formula; symmetry; theory; phonon-limited resistivity at 300 K [μΩ cm]
Hf16S15N5; No. 12; ML-GGA-PBEsol; 98
RbAg3Pd2; No. 217; ML-r²SCAN; 11.1
Ti2ZnNi3; No. 65; ML-r²SCAN; 44.0
Cr2VTe4; No. 164; ML-r²SCAN; 113
Mo5Sb4; I4/m; ML-r²SCAN; 56
In5B2N6; No. 12; ML-r²SCAN; 39.0
Mo3Sc2Si4; No. 5; ML-r²SCAN; 109
YZr4As4; I4/m; ML-GGA-PBEsol; 45.2
ScMg6Zr; P4/mmm; ML-r²SCAN; 26.6
Ta2MoTc2; No. 65; ML-r²SCAN; 5.5
Li2NiSe; No. 147; ML-r²SCAN; 50
SrCa6Zn2Ge; No. 2; ML-GGA-PBEsol; 70
Mn6Al3Fe3Ni12Ru2; No. 113; ML-r²SCAN; 16.7
ScGaAg; P63/mmc; ML-PBEsol + spin-orbit coupling; 28.6
CuCr2Se4; No. 121; ML-GGA-PBEsol; 89
Ga5Ge3; No. 63; ML-r²SCAN; 33.7
Ba9Hf2Zn3Ga3Pd10; No. 164; ML-GGA-PBEsol; 89
CrNi14Al; No. 123; ML-PBEsol + spin-orbit coupling; 15.2
Hf3Ta3Al3C5; No. 13; ML-r²SCAN; 26.9
LaPdSi3; No. 107; ML-GGA-PBEsol; 21.1
Ta6MoPd; C2/c; ML-r²SCAN; 28.2
TaNi3; No. 139; ML-PBEsol + spin-orbit coupling; 10.6
Ta5V5Ga6; Pm; ML-r²SCAN; 102
Ta5Ga3; No. 140; ML-r²SCAN; 56